At the ML-r2SCAN+rVV10 level, Im-3m Li(111) on P-6m2 GaSe(0001) shows a closest atomic contact across the interface of 2.45 Å.
According to ML-r2SCAN+rVV10, R3m KNO3(11-20) on P43212 ZnP2(001), fit 2 has a closest atomic contact across the interface of 2.13 Å.
At the ML-r2SCAN+rVV10 level, tetragonal K2MgH4(001) grown on cubic InP(110), fit 2 shows a closest atomic contact across the interface of 1.89 Å.
At the ML-r2SCAN+rVV10 level, orthorhombic YF3(101) grown on monoclinic Ga4GeO8(20-1) shows a closest atomic contact across the interface of 1.95 Å.
According to ML-r2SCAN+rVV10, Fd-3m YRh2(100) on P63/mmc BN(0001) has a closest atomic contact across the interface of 2.29 Å.
At the ML-r2SCAN+rVV10 level, orthorhombic YAlO3(100) grown on wolframite-type InNbO4(110) shows a closest atomic contact across the interface of 1.95 Å.
At the ML-r2SCAN+rVV10 level, rock-salt NiO(100) grown on monoclinic HfS3(001) shows a closest atomic contact across the interface of 2.84 Å.
According to ML-r2SCAN+rVV10, tetragonal TiAl(101) grown on orthorhombic CaTiO3(010) has a closest atomic contact across the interface of 1.94 Å.
According to ML-r2SCAN+rVV10, tetragonal NbP(001) grown on cubic ZnSe(100) has a closest atomic contact across the interface of 2.57 Å.
According to ML-r2SCAN+rVV10, cubic Fe(110) grown on Th2MnSn(110) (Fm-3m) has a closest atomic contact across the interface of 2.60 Å.
According to ML-r2SCAN+rVV10, P63/mcm Zr5Al3C(10-10) on P4/nmm CaHBr(001) has a closest atomic contact across the interface of 2.88 Å.
At the ML-r2SCAN+rVV10 level, P63/mmc AgAlO2(11-20) on Fd-3m Si(111) shows a closest atomic contact across the interface of 1.68 Å.
According to ML-r2SCAN+rVV10, tetragonal Nb3B2(111) grown on tetragonal TaO2(100) has a closest atomic contact across the interface of 1.92 Å.
According to ML-r2SCAN+rVV10, trigonal TiSe2(0001) grown on tetragonal Mo2N(001) has a closest atomic contact across the interface of 2.60 Å.
At the ML-r2SCAN+rVV10 level, Cmcm La3TaO7(110) on P63/mmc Ru(10-11) shows a closest atomic contact across the interface of 1.99 Å.
According to ML-r2SCAN+rVV10, I41/a CaWO4(001) on R-3 MnTiO3(0001) has a closest atomic contact across the interface of 2.11 Å.